In4P3Ga2 in C2/m, No. 12 by ML-r2SCAN meta-GGA => heat of formation -0.18 eV atom⁻¹
DyAuIn2 in Cmcm, No. 63, (110) slab by ML-r2SCAN meta-GGA => work function Φ 3.82 eV